Task: estimate the ML-HSE06, on the structure from r2SCAN+U result for Mn₂BaO₄ (space group I4₁/a, tetragonal).
Answer: electronic part of the relative permittivity (εel) 4.4

Q: What does ML-HSE06 give for AgClF₄ (space group P2₁/c, monoclinic)?
A: The electronic part of the relative permittivity (εel) is 2.9.

Q: What does ML-HSE06 give for YScBa₃S₆ (space group R-3c, rhombohedral)?
A: The electronic part of the relative permittivity (εel) is 5.2.

Q: What does ML-r2SCAN and r2SCAN+rVV10 give for GaBiS₃ (space group Pnma, orthorhombic)?
A: The electronic part of the relative permittivity (εel) is 7.6.

Task: estimate the ML-r2SCAN result for Zn₃TiP₃N₃ (space group P2₁, monoclinic).
Answer: electronic part of the relative permittivity (εel) 10

Q: What does ML-r2SCAN give for Ga₇YN₈ (space group Imma, orthorhombic)?
A: The electronic part of the relative permittivity (εel) is 6.3.

Q: What does ML-HSE06 give for UNaRb₂Cl₆ (space group Fm-3m, cubic)?
A: The electronic part of the relative permittivity (εel) is 2.6.

Task: estimate the ML-r2SCAN result for NaCaTeInSe₄ (space group Imma, orthorhombic).
Answer: electronic part of the relative permittivity (εel) 11

Task: estimate the ML-r2SCAN and HSE06 result for HfMgBi₂O₆ (space group R3, rhombohedral).
Answer: electronic part of the relative permittivity (εel) 4.9

Task: estimate the ML-r2SCAN result for Sr4Mg4WS7O4 (space group P-1).
Answer: ε_elec from r2SCAN 4.7

Task: estimate the ML-r2SCAN result for Ca₂NCl (space group R-3m, rhombohedral).
Answer: electronic part of the relative permittivity (εel) 4.2

Task: estimate the ML-r2SCAN result for Ag2SnGeSe4 (space group P-1).
Answer: ε_elec from r2SCAN 10

Q: What does ML-r2SCAN give for Al₂Ge₄O₁₁ (space group P-1, triclinic)?
A: The ε_elec from r2SCAN is 2.9.

Task: estimate the ML-r2SCAN result for GdCl₂As₂ (space group P2/m, monoclinic).
Answer: electronic part of the relative permittivity (εel) 6.6

Q: What does ML-HSE06 give for Cu₂LiSbO₄ (space group C2/c, monoclinic)?
A: The electronic part of the relative permittivity (εel) is 4.2.

Q: What does ML-HSE06 give for YIO3 (space group Fmmm)?
A: The electronic part of the relative permittivity (εel) is 3.9.